Machine-learning estimates, not calculations

Formula, Theory, Remark, Work of separation [J/m²]
P-6m2 MoP(10-11) on Pm-3m AuZn(100), estimated r2SCAN+rVV10, -, 3.02
Nb(110) deposited on KHgF3(110), estimated r2SCAN+rVV10, this method failed a lab check: work of separation, 3.7
BeO(0001)A deposited on TcP3(100), estimated r2SCAN+rVV10, -, 1.54
PtCoO2(0001) deposited on ThS2(001), estimated r2SCAN+rVV10, this method failed a lab check: work of separation, 3.26
LuMg(110) deposited on Au(111), estimated r2SCAN+rVV10, -, 3.51
PtAl(111) deposited on Y2SiO5(10-1), estimated r2SCAN+rVV10, this method failed a lab check: work of separation, 1.24
fluorite-structured CoSi2(111)/Ta(110) interface, estimated r2SCAN+rVV10, "this method has passed no lab check, and failed one on pairs that react", 4.37
Nb(110) deposited on SmRh(110), estimated r2SCAN+rVV10, -, 3.38
P42/mnm RuO2(101) on P4/mmm TiAl(001), estimated r2SCAN+rVV10, -, 6.68
tetragonal GeO2(100) deposited on Ba2PbO4(110), estimated r2SCAN+rVV10, -, 1.2
M′-fergusonite-structured YTaO4(010)/Au(111) interface, estimated r2SCAN+rVV10, this method failed a lab check: a work of adhesion's change between two substrates, 0.53
scheelite-structured BaWO4(001)/Y(0001) interface, estimated r2SCAN+rVV10, this method failed a lab check: a work of adhesion's change between two substrates, 1.28